Estimates from a network trained on simulations for possibly hypothetical materials

Crystal	Functional	Remark	Electron barrier [eV]
a-Ba0.8B0.2O0.8N0.2–AlGaAs2 interface	ML-r²SCAN with hybrid band edges	a learned potential made the glass; this method failed a lab check	0.34
amorphous P2O5 on Si3Ge	ML-r²SCAN with hybrid band edges	a learned potential made the glass; this method failed a lab check	3.97
amorphous Nb0.5Zr0.5O1.37N0.59 on SiGe	ML-r²SCAN with hybrid band edges	a learned potential made the glass; this method failed a lab check	0.28
a-Mg0.8Sc0.2O1.1–4H-SiC interface	ML-r²SCAN with hybrid band edges	a learned potential made the glass; this method failed a lab check	0.10